At the ML-r2SCAN level, Y5PS4 [I4/m] shows a ΔEf of -2.22 eV/atom.